Values estimated by a neural network (not calculations):

Ag6 Mg2 Rh5 Sn4 [P31m, No. 157]
functional: ML-r2SCAN
estimated E$_{gap}$: 0.0 eV

Cd5 Cl1 H1 Hg1 S6 [Cmc2$_{1}$, No. 36]
functional: ML-HSE06+D3
formation energy per atom: -0.6 eV per atom